Estimated by a model fitted to DFT

With ML-HSE06, we obtain for interstitially diffusing Lu in the +1 charge state in hexagonal La2O3 an activation energy for migration of 1.16 eV.
With ML-estimated r2SCAN, we obtain for Cl_O bound to a nearest-neighbour O vacancy [+3] in MgO (rock-salt) a migration barrier of 2.19 eV.
With ML-r2SCAN, we obtain for the +1 state of interstitially diffusing Ru in SiGe (ordered zinc-blende) a migration barrier of 0.99 eV.
With ML-r2SCAN, we obtain for diffusing Se interstitials in charge state 0 in ZrSiO4 (zircon-type) a kinetic barrier to long-range diffusion of 0.41 eV.
With ML-r2SCAN, we obtain for Ni hopping via vacancies in SiC (F-43m) (3C, on C's site, paired with a vacancy of C, charge 0) a migration energy of 5.06 eV.
With estimated r2SCAN meta-GGA, we obtain for interstitial vanadium diffusion in zinc-blende ZnS (doubly positive) a migration barrier of 1.26 eV.
With ML-estimated r2SCAN, we obtain for Y(i) in the +1 charge state in zinc-blende ZnSe a long-range migration barrier of 1.19 eV.
Calculations on interstitial Ni diffusion in HfO2 (P21/c) (monoclinic, charge +3) with surrogate HSE06 yield a kinetic barrier to long-range diffusion of 3.44 eV.
Calculations on vacancy-mediated palladium diffusion in NiSi (Pnma) (orthorhombic, on Si's site, paired with a vacancy of Si) with estimated r2SCAN yield a hopping barrier for long-range diffusion of 1.76 eV.
With surrogate r2SCAN, we obtain for Co_N bound to a nearest-neighbour N vacancy in TiN (rock-salt) a migration barrier of 3.57 eV.
With ML-r2SCAN, we obtain for F_C bound to a nearest-neighbour C vacancy in TiC (rock-salt) a migration enthalpy of 3.31 eV.
With surrogate r2SCAN, we obtain for S_i^+2 in garnet Y3Al5O12 a kinetic barrier to long-range diffusion of 1.23 eV.
Calculations on diffusing Si interstitials in charge state +2 in θ-Al2O3 with ML-estimated HSE06 yield a migration energy of 1.01 eV.
With ML-predicted r2SCAN, we obtain for interstitial Mo atoms in charge state +3 in Cu2O (Pn-3m) (cuprite) an activation energy for migration of 0.99 eV.
With ML-predicted HSE06, we obtain for the Ti_Ge-V_Ge pair, q = -2 in germanium a migration barrier of 1.37 eV.
Calculations on the +2 state of the interstitial C atom in ZrO2 (monoclinic) with surrogate r2SCAN yield a migration energy of 1.31 eV.